# Values estimated by a neural network for real and hypothetical materials

ML-r²SCAN+rVV10 gives amorphous HfO₂-doped TiO₂ (24 mol% HfO₂) (remark: a learned potential made the glass) a Young modulus of 130 GPa.
ML-r2SCAN predicts that triclinic MnBiSr₂O₆ (100) (space group P1̄) has an ionization potential of 4.9 eV.
ML-r²SCAN+rVV10 with HSE06 band edges predicts that rhombohedral MoS₂(0001) covered by α-Ti₂Se(100) (remark: this method failed a lab check) has an electron barrier height of 0.6 eV.
ML-r2SCAN predicts that trigonal Al₂Au₂MgGa (space group P3̄m1) has a K0 of 96 GPa.
ML-r²SCAN with HSE06's shift predicts that amorphous La51Zr29Hf20 oxide (remark: a learned potential made the glass; this method failed a lab check) has a predicted Tauc band gap of 5.3 eV.
ML-r²SCAN+rVV10 gives monoclinic Nb₁₈Mg₇O₃₆ (space group Pm) a K0 of 162 GPa.
ML-r²SCAN+rVV10 predicts that K3TiCuTe2Se3 (space group P-1) has a K0 of 19 GPa.
ML-r2SCAN gives hexagonal NdI₂H₂Ag (space group P6₃) (remark: without LO-TO splitting) a highest phonon wavenumber at q = 0 (without LO–TO splitting) of 1339 1/cm.
ML-r²SCAN with hybrid band edges predicts that the Mg₀.₉Al₀.₁O₁.₀₅/GaN interface (remark: a learned potential made the glass; this method failed a lab check) has a conduction-edge offset (Mg₀.₉Al₀.₁O₁.₀₅ relative to GaN) of 1.1 eV.
ML-r2SCAN predicts that trigonal RhB₂O₄Cl (space group P3₂) (T/K = 300) has a κL (isotopically pure) of 10 W/(m·K).
ML-HSE06 predicts that orthorhombic Hf₂O₉As₂ (space group Cmce) has a high-frequency relative permittivity of 3.2.
ML-r²SCAN+rVV10 predicts that the (0001) surface of W7MoSe16 (space group R3m) has a surface energy γ of 0.2 J/m2.
ML-r²SCAN+rVV10 predicts that orthorhombic Cu₄Ca₃BaSb₄H₄ (space group Pmmn) has a predicted band gap Eg of 0.0 eV.
ML-r2SCAN predicts that tetragonal IrRhSrP₂ (114) (space group I4̄m2) has a vacuum work function of 3.5 eV.
ML-r2SCAN gives orthorhombic FeWTa₁₄ (space group Cmmm) a Drude plasma energy ħΩ_p of 5.2 eV.
ML-r²SCAN+rVV10 predicts that a film of hexagonal Ta₃AlC₂(0001) on hexagonal Ti₃Se₄(101̄0) (remark: this method failed a lab check) has an ideal work of separation (W_sep) of 2.5 J/m2.